Estimates, from a fitted model

Columns: ML-estimated forbidden gap [electron-volts]; ML-estimated highest phonon frequency [cm⁻¹]
Cs2Ti3As4O21: 3.1 1000
CsZn3.2Hg0.8In5Te12: 1.4 200
Ga2Be3Si6O18: 8.2 1200
Ag0.1Ga1.8Se2.9: 2.1 280
SrCsAsSe3: 2.0 270
Zn0.18Mn2.82O4: 2.3 670
La3Si5Al15O37: 7.3 1000
S0.7O0.3: 2.9 860
Zr0.95Hf0.05O2 (zirconium hafnium oxide): 5.3 750
Sc0.9Ga0.1N: 1.6 620
Cs2ZnSe2 (Ibam): 3.5 220
CsIn7Se11 (Cmce): 1.8 250
K4BaTe3S12: 2.2 400
LaBiTe2O9: 3.2 800
NaPS2: 2.6 520
Ag2S3.75Se0.25SiZn: 3.1 530